Sr2In2Se2O3 [P4/m], point defect Sn(In) | ML-r2SCAN with HSE06 band edges (remark: further charges may be stable) | (+/0) thermodynamic transition level below the conduction band edge: 0.18 eV
Rb2NaVSe4 [Fddd], point defect I(Se) | ML-r2SCAN+rVV10 with HSE06 band edges (remark: further charges may be stable) | (+/0) thermodynamic transition level below the conduction band edge: 1.15 eV
Y2S3 [Fddd], point defect P(S) | ML-r2SCAN+rVV10 with HSE06 band edges (remark: further charges may be stable) | (+/0) thermodynamic transition level below the conduction band edge: 1.77 eV
YTaO4 [C2/c], point defect Ta(Y) | ML-DD-RSH-CAM (remark: further charges may be stable) | (+/0) thermodynamic transition level below the conduction band edge: 1.34 eV